Crystal, Space group, Method, Interband imaginary permittivity ε″ at 5 eV
ScZr2As, Cmcm, ML-r2SCAN, 9.5
platinous oxide, P4/mmm, ML-r2SCAN, 5.14
Sr2Pd6GaAs, R-3m, ML-r2SCAN, 4.34
Ni5ScSi, P6_3mc, ML-r2SCAN, 7.43